# ML estimates for materials that may not exist (not calculations)

## rhodium tin indium boride (RhSn$_2$InB) (P4/mmm, tetragonal)
ML-r²SCAN results
longitudinal sound speed: 4.29 km/s

## Ga2AlDyO6 (R3), at 300 K
ML-r2SCAN+U results
median lifetime (heat carriers): 12.9 ps

## La5Sc4In4 (I4/m)
ML-r²SCAN results
universal anisotropy index: 2.07

## intermetallic ZnNi$_2$PtAu$_2$ (F$\bar{4}$3m, cubic)
ML-r²SCAN results
elastic constant (C44): 63.9 GPa